{"compound": "monolayer GaTe on NiSi2(110)", "method": "ML-r2SCAN+rVV10 with HSE06 band edges", "remark": "this method failed a lab check", "Schottky barrier to the conduction band [eV]": 0.86}